Machine-learning estimates, not calculations

HfO2 (Pca21), Mg on Hf's site next to W on Hf's site; ML-estimated HSE06 hybrid DFT (remark: shallow levels aren't counted); trap level Et − Ev (5-/3-) 5.45 eV
4H-carborundum, Bi–vacancy defect pair (Bi_C–V_C); ML-estimated HSE06 hybrid DFT (remark: shallow levels aren't counted); trap level Et − Ev (2+/3+) 0.99 eV